Estimated by a model fitted to DFT

formula & system & functional & result \\
\hline
wurtzite ZnO & substitutional N on the O sublattice diffusing with a O vacancy with charge -1 & ML-estimated r2SCAN & rate-limiting migration barrier 2.63 eV \\
zinc-blende ZnSe & C on interstitial sites in the -2 charge state & ML-estimated HSE06 & long-range migration barrier 1.26 eV \\
garnet Y3Al5O12 & As(O) diffusing via V(O), q = +1 & surrogate r2SCAN & rate-limiting migration barrier 2.21 eV \\
TiC & Zr_C-V_C pair, rock-salt & ML-estimated r2SCAN & diffusion barrier 4.84 eV \\